Q: What does ML-r²SCAN+D3 give for melt-quenched amorphous Sb5Si23Te72 (remark: a learned potential made the glass)?
A: The formation energy is 0.0 eV/atom.

Q: What does ML-r2SCAN give for melt-quenched amorphous Si0.84Y0.09La0.04Ti0.03O1.935 (remark: a learned potential made the glass)?
A: The formation energy is -3.0 eV/atom.